{"compound": "RuAl (110) coating on aluminium diboride-type YB2 (10−11)", "method": "ML-r2SCAN+rVV10", "remark": "this method failed a lab check", "work of separation [J m-2]": 3.32}
{"compound": "BaSnPt2O6", "space_group": "P6_3/m", "system": "(0001) surface plane", "method": "ML-r²SCAN", "ionization energy [eV]": 2.18}
{"compound": "a-(Si0.57Ti0.43)O2", "method": "ML-r2SCAN+rVV10", "remark": "a learned potential made the glass", "Young's modulus E [GPa]": 68}
{"compound": "NbB3O6", "space_group": "Pm", "method": "ML-r²SCAN", "clamped-ion dielectric permittivity ε(∞)": 3.95}
{"compound": "LaBi2O4Br", "space_group": "P2_1", "method": "ML-HSE", "estimated energy gap [eV]": 2.79}
{"compound": "ScPt5Al", "space_group": "P4/mmm", "system": "(113) surface plane", "method": "ML-r²SCAN", "WF [eV]": 4.88}
{"compound": "Sb2CF2", "space_group": "P-3m1", "method": "ML-r²SCAN", "effective hole mass [m_e]": 0.65}
{"compound": "MoO3 (100) (Pnma)/Li2S (110) (Fm-3m) interface", "method": "ML-r2SCAN+rVV10", "remark": "this method failed a lab check", "work of separation [J m-2]": 0.43}
{"compound": "Mn3TiTe6", "space_group": "R3", "method": "ML-HSE", "estimated energy gap [eV]": 0.00}
{"compound": "interface of β-AlGaO3 with β-(Al0.75Ga0.25)2O3 (substrate: β-Al0.25In0.25Ga1.5O3(001))", "method": "an ML model of a dielectric-dependent hybrid + SOC", "remark": "this method failed a lab check", "band offset CBM(β-Al1.5Ga0.5O3) − CBM(β-AlGaO3) [eV]": 0.36}
{"compound": "CuZn (110) coating on orthorhombic perovskite-type NaTaO3 (010)", "method": "ML-r2SCAN+rVV10 with HSE06 band edges", "electron injection barrier [eV]": 0.57}
{"compound": "Sr3MgH8", "space_group": "P6_3mc", "method": "ML-r²SCAN", "rigidity modulus [GPa]": 26.1}
{"compound": "Sr5(BO3)3Br", "space_group": "C222_1", "method": "ML-r²SCAN", "remark": "without LO-TO splitting", "maximum zone-center phonon frequency (no LO-TO splitting) [cm⁻¹]": 1318}
{"compound": "K5PdAgO2", "space_group": "P4/mmm", "method": "ML-r2SCAN+rVV10", "effective mass of electrons [m_e]": 0.98}
{"compound": "YCuSe2", "space_group": "C2/m", "system": "Rh substituting for Cu (RhCu)", "method": "ML-HSE", "remark": "further charges may be stable", "trap level Et − Ev (0/+1) [eV]": 0.51}
{"compound": "a-SiAlON (36.9 at.% Si, 4.1 at.% Al, 17.1 at.% O and 41.9 at.% N)", "method": "ML-r²SCAN", "remark": "a learned potential made the glass", "zero-frequency dielectric constant": 7.6}
{"compound": "Hf4CaMg2", "space_group": "R-3m", "method": "ML-r²SCAN", "K0 [GPa]": 58}
{"compound": "CdRu2O8", "space_group": "R-3", "system": "(0001) surface plane", "method": "ML-r²SCAN", "surface energy σ [J m-2]": 0.11}
{"compound": "SrAlB3O7", "space_group": "Cmme", "method": "ML-r²SCAN", "effective hole mass [m_e]": 2.38}
{"compound": "MoO2 (100) (P4_2/mnm)/WSi2 (101) (I4/mmm) interface", "method": "ML-r2SCAN+rVV10", "remark": "this method failed a lab check", "work of separation [J m-2]": 1.67}
{"compound": "Tl3AsS4", "space_group": "Pnma", "method": "ML-r²SCAN", "optical dielectric constant calculated with r2SCAN": 6.83}
{"compound": "Mg15Ni13O28", "space_group": "P-3", "method": "ML-r²SCAN", "estimated energy gap [eV]": 2.52}
{"compound": "Y2NiRh3Ga4", "space_group": "P-4m2", "method": "ML-r²SCAN", "Drude plasma energy ħΩ_p [eV]": 4.26}
{"compound": "Ba3SiO", "space_group": "Pnma", "system": "F on O's site", "method": "ML-HSE", "remark": "further charges may be stable", "trap level Et − Ev (0/+1) [eV]": 0.56}
{"compound": "LaMgNiSn", "space_group": "F-43m", "method": "ML-r2SCAN+rVV10", "formation enthalpy [eV atom⁻¹]": -0.37}
{"compound": "Pnma Ca2Ge(001) on F-43m SiC(100), fit 2", "method": "ML-r2SCAN+rVV10 with HSE06 band edges", "band offset VBM(Ca2Ge) − VBM(SiC) [eV]": 1.62}
{"compound": "a-Si:H (6 at.% H, density 2.238 g/cm³)", "method": "ML-r2SCAN+rVV10", "remark": "a learned potential made the glass", "Young's modulus E [GPa]": 108}
{"compound": "TiNi/CdTe (110) stack", "method": "ML-r²SCAN", "interface energy E_int [J m-2]": 0.54}
{"compound": "Ir2P8Ge", "space_group": "C2/m", "method": "ML-r²SCAN", "Drude plasma energy ħΩ_p [eV]": 1.82}
{"compound": "amorphous Si15Te74Se11", "method": "ML-r2SCAN+rVV10", "remark": "a learned potential made the glass", "mass density ρm [g/cc]": 5.00}
{"compound": "Pt (100) (Fm-3m)/Gd2O3 (110) (Ia-3) interface", "method": "ML-r2SCAN+rVV10", "remark": "this method failed a lab check", "work of separation [J m-2]": 1.74}
{"compound": "Al2O3–YTi interface", "method": "ML-r²SCAN", "remark": "a learned potential made the glass", "work of separation W_sep without relaxation [J m-2]": 3.78}